| formula | space group | theory | remark | result |
|---|---|---|---|---|
| trigonal barium calcium selenide (BaCa<sub>2</sub>Se<sub>3</sub>) | P-3m1, no. 164 | ML-r2SCAN and r2SCAN+rVV10 | - | static dielectric constant 12 |
| amorphous SiO<sub>2</sub>/HfO<sub>2</sub> gate stack with 75% Gd–25% Ra oxide dipole layer | - | ML-r2SCAN | a learned potential made the glass; this method failed a lab check; the HfO2 is largely crystalline | threshold shift -0.67 V |
| KSeF6 | R-3m, no. 166 | ML-r2SCAN | - | estimated band gap 0.3 eV |
| a-Si<sub>0.53</sub>Al<sub>0.31</sub>La<sub>0.16</sub>O<sub>0.85</sub>N<sub>0.61</sub> | - | ML-r2SCAN+rVV10 | a learned potential made the glass | Young's modulus 136 GPa |